Rough figures, taken from calculations and perturbed at random

| compound | system | functional | result |
|---|---|---|---|
| monoclinic HfO₂ | silicon dopant on a hafnium site next to a tantalum dopant on a hafnium site | approximate HSE06 | binding energy (positive if they attract) (Fermi level at the host's own trapped hole's level) 0.35 eV |
| low quartz (SiO₂) | magnesium dopant on a silicon site next to an interstitial hydrogen atom | approximate HSE06 | binding energy (positive if they attract) (Mg_Si(-2) + H_i(+1) → Mg_Si–H_i(-1)) 3.26 eV |